A fitted model's guesses for materials that may not exist.

Task: estimate the ML-DFT-r2SCAN result for the MgCu₂/CdSe (0001) contact.
Answer: interface energy per unit area -0.27 J/m2